At the ML-r2SCAN+rVV10 level, the (011) surface of Co4AsP3 [Pm] shows a surface energy σ of 1.4 J/m².